compound, method, segregation free energy at grain boundaries (ΔF_seg) [eV]
Cd in Au at 500 K, ML-r²SCAN, -0.24
titanium containing dissolved gallium at 500 kelvin, ML-r²SCAN, -0.24
Hf in Ta at 550 K, ML-r²SCAN, -0.45
cobalt containing dissolved bromine at 900 kelvin, ML-r²SCAN, -1.18
copper containing dissolved fluorine at 500 kelvin, ML-r²SCAN, -0.97
nickel containing dissolved carbon at 600 kelvin, ML-r²SCAN, -0.81
Mn in Cu at 500 K, ML-r²SCAN, -0.24
As in Mo at 600 K, ML-r²SCAN, -1.23
aluminum containing dissolved beryllium at 400 kelvin, ML-r²SCAN, -0.39
Mn in Ni at 450 K, ML-r²SCAN, -0.22
Br in Ni at 650 K, ML-r²SCAN, -1.26
nickel containing dissolved antimony at 450 kelvin, ML-r²SCAN, -0.76
copper containing dissolved germanium at 450 kelvin, ML-r²SCAN, -0.40
platinum containing dissolved titanium at 650 kelvin, ML-r²SCAN, 0.02
ruthenium containing dissolved scandium at 700 kelvin, ML-r²SCAN, -0.55
I in Cu at 450 K, ML-r²SCAN, -1.31
iridium containing dissolved zirconium at 500 kelvin, ML-r²SCAN, -0.79
tungsten containing dissolved lanthanum at 450 kelvin, ML-r²SCAN, -2.67
aluminum containing dissolved boron at 400 kelvin, ML-r²SCAN, -0.88
Se in Rh at 800 K, ML-r²SCAN, -1.08
cobalt containing dissolved tin at 850 kelvin, ML-r²SCAN, -0.63
N in an hcp Co matrix (T = 750 K), ML-r²SCAN, -0.50
gold containing dissolved palladium at 450 kelvin, ML-r²SCAN, -0.05
N in Cu at 700 K, ML-r²SCAN, -0.59
titanium containing dissolved palladium at 900 kelvin, ML-r²SCAN, -0.32
tungsten containing dissolved yttrium at 550 kelvin, ML-r²SCAN, -1.87
molybdenum containing dissolved magnesium at 650 kelvin, ML-r²SCAN, -0.51
S in Rh at 550 K, ML-r²SCAN, -1.58
copper containing dissolved tellurium at 700 kelvin, ML-r²SCAN, -0.93
copper containing dissolved gold at 900 kelvin, ML-r²SCAN, -0.32
aluminum containing dissolved chlorine at 450 kelvin, ML-r²SCAN, -1.41
ruthenium containing dissolved lithium at 850 kelvin, ML-r²SCAN, -0.49